About these data: all values are estimated by a machine-learned model of the named method and are neither calculated nor measured. Some random noise has been added.

Within ML-predicted r²SCAN, the relaxed film-substrate work of separation for an interface holding 10.6 manganese atoms per square nanometre between Au (001) and Si-terminated CoSi (111) (remark: not checked against measurements) comes to about 3.00 J/m^2.
ML-predicted HSE predicts the pair binding energy (neutral defects, energy released on pairing) for Cd on Zn's site next to vanadium on Zn's site in wurtzite ZnO (P63mc) to be 0.7 eV.
The ML-predicted HSE result for the sequential binding energy (energy with which the preformed neutral cluster holds one further neutral interstitial) of the fluorine interstitial bound to a dopant-vacancy complex of composition Sn3V in Ge (germanium) is about 1.9 eV.
Modelling the complex formed by an Au atom occupying a Ga lattice site and a Zn atom occupying a Ga lattice site in beta-Ga₂O₃ (C2/m) with ML-predicted HSE, one finds that the pair binding energy (positive if bound) for neutral pair from neutral constituents is about 0.9 eV.
Density functional theory with ML-predicted HSE puts the binding energy (neutral defects, positive = bound) for Se on O's site next to interstitial Mn in ZrSiO4 (I41/amd) at about 0.1 eV.
With ML-predicted HSE, the defect-pair binding energy for the platinum adatom directly beside manganese substituting for Te in ML MoTe2 (remark: all defects neutral) is about 2.0 eV.
Turning to tin at a site normally held by Si at the plane of contact between K and Si (111) (remark: an idealized interface), the ML-predicted r²SCAN segregation energy per dopant atom amounts to -0.8 eV.
For interstitial Fe next to interstitial Mn in zinc-blende SiGe (F-43m, an ordered alloy), the pairing energy for neutral defects (energy cost of separating the pair) expected from ML-predicted HSE is 1.4 eV.
Method: ML-predicted HSE; property: binding energy E_b (positive means attraction) for neutral pair from neutral constituents; structure: Cu on Si's site next to interstitial N in zinc-blende SiGe (F-43m, an ordered alloy); value: 1.2 eV.
Q: What is the ML-predicted r²SCAN segregation energy per dopant atom for the S_i defect at the boundary between Ge (100) and a film of Au (remark: an idealized interface)? A: -0.75 eV.
